Machine-learning estimates, not calculations

ML-r2SCAN+rVV10 run on Cmcm YGe(001)/Pnma TiB(101) interface finished: interfacial work of separation = 2.6 J/m2
ML-r2SCAN+rVV10 run on P6₃/mmc Pr(0001)/Pnma CaSc₂O₄(100) interface (remark: this method failed a lab check: work of separation) finished: interfacial work of separation = 1.3 J/m2